* a-(Si$_{0.7}$Ti$_{0.3}$)O$_{2}$: ML-r2SCAN (remark: a learned potential made the glass) formation energy -2.94 eV/atom
* amorphous germanium-selenium-sulfur (19 at.% Ge, 64 at.% Se and 17 at.% S): ML-r²SCAN+D3 (remark: a learned potential made the glass) formation energy -0.08 eV/atom
* olivine-type LuNaSiO$_{4}$(010) surface: ML-r2SCAN adsorption energy of H2O by r2SCAN -1.25 eV
* P63/mmc Ti(0001) on P3221 SiO2(01-11): ML-r²SCAN+rVV10 with HSE06 band edges (remark: this method failed a lab check) electron barrier 2.35 eV